Estimates, from a fitted model

For each compound: ML-estimated refractive index; ML-estimated formation enthalpy [eV/at.]; ML-estimated band gap energy [electron volts]; ML-estimated θ_D [K]; ML-estimated volume per atom [Å³]
CuSrBaF<sub>6</sub> | 1.47, -3.43, 4.2, 320, 15.00
Sr<sub>3</sub>AsN | 2.93, -1.07, 1.2, 310, 26.0
SrNiC<sub>2</sub>O<sub>6</sub> | 1.73, -2.00, 4.4, 480, 11.15
SrMgGe<sub>2</sub>O<sub>6</sub> | 1.77, -2.59, 5.2, 470, 12.48
CuBaO<sub>3</sub> | 2.38, -1.66, 1.3, 300, 14.04
Zn<sub>0.06</sub>Ca<sub>0.94</sub>HPO<sub>4</sub> | 1.61, -2.65, 7.5, 500, 11.24
Ti<sub>3</sub>Lu<sub>4</sub>O<sub>12</sub> | 2.26, -3.63, 3.7, 460, 11.49
CoH4Sr2(ClS2)2 | 1.95, -1.21, 2.8, 270, 18.39
CdK<sub>2</sub>SiO<sub>4</sub> (P2<sub>1</sub>3) | 1.65, -2.32, 4.2, 340, 15.54
Ca<sub>7</sub>SnB<sub>6</sub>O<sub>18</sub> | 1.70, -3.03, 5.3, 510, 11.93
Zr<sub>2</sub>Y<sub>2</sub>O<sub>7</sub> | 2.02, -3.84, 4.8, 580, 13.08
Be2Sn5Mo2O16 | 2.09, -2.10, 2.5, 560, 10.94
MnNaO<sub>4</sub> | 2.12, -1.36, 2.0, 290, 14.11
Na2SrSiO4 | 1.62, -2.83, 5.5, 460, 13.38
Gd<sub>1.92</sub>Nd<sub>0.08</sub>O<sub>3</sub> | 1.99, -3.78, 5.5, 370, 15.74
MnCuRe2H2O10 | 1.94, -1.53, 2.2, 280, 12.95